Machine-learning estimates, not calculations

At the ML-estimated r2SCAN+rVV10 level, KHoS2(0001) [R-3m] on a thallium hexachloroplatinate (111) [Fm-3m] substrate shows a separation work of 0.4 J/m².
According to ML-estimated r2SCAN+rVV10, NdZn(110) [Pm-3m] on a germanium dioxide (10-11) [P3121] substrate (remark: this method failed a lab check: work of separation) has a separation work of 2.7 J/m².